Estimated by a model fitted to DFT

## cubic BaO(100) with a marcasite-type CuSe$_{2}$(010) overlayer
estimated r²SCAN+rVV10 results
remark: this method failed a lab check: work of separation
work of separation: 0.55 J m-2

## cubic ZnSe(110) with an antifluorite Na$_{2}$O(110) overlayer
estimated r²SCAN+rVV10 results
work of separation: 1.34 J m-2

## film of Ca(111) on BeAl$_{2}$O$_{4}$(101) (olivine structure)
estimated r²SCAN+rVV10 results
remark: this method failed a lab check: a work of adhesion's change between two substrates
work of separation: 1.61 J m-2

## orthorhombic Bi$_{2}$GeO$_{5}$(110) with a TiO$_{2}$(112) (I4$_{1}$/amd) overlayer
estimated r²SCAN+rVV10 results
work of separation: 0.64 J m-2

## cubic SrCl$_{2}$(110) with a tetragonal RuIn$_{3}$(101) overlayer
estimated r²SCAN+rVV10 results
work of separation: 0.56 J m-2

## Ca(111) on TiO2-ended SrTiO3(001) (cubic perovskite structure)
estimated r²SCAN+rVV10 results
remark: this method failed a lab check: a work of adhesion's change between two substrates
work of separation: 2.44 J m-2

## orthorhombic Hf$_{3}$AlN(001) with an orthorhombic Ag$_{3}$Sn(001) overlayer
estimated r²SCAN+rVV10 results
work of separation: 2.32 J m-2

## bcc Na(110) with a hexagonal Ta$_{2}$AlC(0001) overlayer
estimated r²SCAN+rVV10 results
work of separation: 1.68 J m-2

## orthorhombic ZrGeTe$_{4}$(010) with an orthorhombic V$_{2}$MoO$_{8}$(010) overlayer
estimated r²SCAN+rVV10 results
work of separation: 0.53 J m-2

## rock-salt KI(110) with a zinc-blende ZnTe(110) overlayer
estimated r²SCAN+rVV10 results
work of separation: 0.2 J m-2

## rhombohedral Sb(01-15) with a hexagonal YCu$_{5}$(11-21) overlayer
estimated r²SCAN+rVV10 results
work of separation: 2 J m-2

## tetragonal Ti$_{4}$O$_{5}$(100) with a cubic NbO(100) overlayer
estimated r²SCAN+rVV10 results
work of separation: 3.19 J m-2

## trigonal CaI$_{2}$(0001) with a chalcopyrite MgGeP$_{2}$(001) overlayer
estimated r²SCAN+rVV10 results
work of separation: 0.19 J m-2

## orthorhombic ZrGe$_{2}$(001) with a hexagonal WN(0001) overlayer
estimated r²SCAN+rVV10 results
work of separation: 4.24 J m-2

## trigonal IrGe$_{4}$(10-10) with an orthorhombic SrSn(001) overlayer
estimated r²SCAN+rVV10 results
work of separation: 1.52 J m-2

## R-3m CuCrO2(1-102) on F-43m ZrCoBi(100)
estimated r²SCAN+rVV10 results
work of separation: 1.63 J m-2

## tetragonal BaTiO$_{3}$(100) with a tetragonal K$_{2}$UO$_{4}$(001) overlayer
estimated r²SCAN+rVV10 results
work of separation: 0.69 J m-2

## P63/mmc PtSb(10-10) on P63/mmc Sr(10-11)
estimated r²SCAN+rVV10 results
work of separation: 1.94 J m-2

## cubic TbHg(110) with an α-Pt$_{2}$Si(101) overlayer
estimated r²SCAN+rVV10 results
work of separation: 2.88 J m-2

## Pbcn MgTe2O5(110) on Pm-3m BaSnO3(110)
estimated r²SCAN+rVV10 results
work of separation: 1.26 J m-2

## bcc W(100) with a hexagonal NbAu$_{2}$(10-10) overlayer
estimated r²SCAN+rVV10 results
work of separation: 5.17 J m-2

## orthorhombic RuSb$_{2}$(110) with a cubic ZrRu(110) overlayer
estimated r²SCAN+rVV10 results
remark: this method failed a lab check: work of separation
work of separation: 2.99 J m-2

## cubic Co$_{2}$MnSi(110) with a cubic TiIr$_{3}$(111) overlayer
estimated r²SCAN+rVV10 results
work of separation: 4.79 J m-2

## tetragonal ZrO$_{2}$(101) with a fcc Co(100) overlayer
estimated r²SCAN+rVV10 results
remark: this method failed a lab check: work of separation
work of separation: 1.52 J m-2